* LiBeP (lithium beryllium phosphide) in P4/nmm, lithium on the beryllium site: ML-r2SCAN with HSE06 band edges (remark: further charges may be stable) transition level ε(0/1−) measured from the VBM 0.03 eV
* interface between Rh2Si and InP(001): ML-DFT-r2SCAN interface energy E_int 0.78 J/m2
* P63/mmc NiSb(10-10) contact to C2/c Nb2O5(100): ML-r2SCAN+rVV10 with HSE06 band edges (remark: this method failed a lab check) n-type Schottky barrier height 0.41 eV
* a-Mg-Bi-O (cation ratio Mg:Bi = 62:38): ML-r2SCAN with HSE06's shift (remark: a learned potential made the glass; this method failed a lab check) estimated Eg (Tauc) 3.30 eV